Estimates, from a fitted model

ML-estimated coefficient of thermal conductivity [W m⁻¹ K⁻¹]
NaH4AuCl4O2 (Pnma) = 1.1
Co2CuS3 = 7.0
P7O10 = 4.4
Al0.31Ga0.69N = 33
BeAl1.977In0.023O4 (Pnma) = 21
Cr0.01Pb0.99Te0.75Se0.25 = 1.4
CsLaTi2O6 = 1.8
Al0.87B0.13N = 11
Ba3Tb2Zr3O12 = 2.6
SmBe2Bi2 = 5.8
CrSiS3 = 2.8
Ho1.97Ni0.03O3 = 7.5
SnW2O8 = 4.5
ErRhSb = 10
Zn8Sn3Ge = 27
P0.02Ge0.98S = 2.0
CaAl1.982Cu0.018O4 (Pnma) = 6.9
O5TiY2 = 4.9
Zr0.89Dy0.11O1.926 = 2.5
AgCoS2 = 3.5
CaBiSn = 15
ReGaS3 = 3.5
HgS0.66Se0.34 = 0.77
K0.097V0.873Sb2 = 1.9